* a-Ta₀.₉Si₀.₁O₂.₄₅/InGaAs₂ interface: ML-r2SCAN with hybrid band edges (remark: a learned potential made the glass; this method failed a lab check) electron barrier height 2.05 eV
* a-Si₀.₆Hf₀.₄O₁.₄₅N₀.₃₆/single-layer MoS₂ interface: ML-r2SCAN with hybrid band edges (remark: a learned potential made the glass; this method failed a lab check) electron barrier height 2.31 eV